{"compound": "MnAl4Zn2GaPt4", "space_group": "R3", "method": "ML-r²SCAN", "bulk modulus B0 [GPa]": 149}